Predictions of a model fitted to DFT for real and hypothetical materials

Calculations on Fe(110) on top of zinc blende-type BN(110) with ML-r²SCAN+rVV10 with HSE06 band edges yield a Schottky barrier height for electrons of 3.1 eV.

With ML-r²SCAN+rVV10 with HSE06 band edges, we obtain for Cd(0001) on top of Mg₂SiO₄(100) a Schottky barrier height for electrons of 3.2 eV.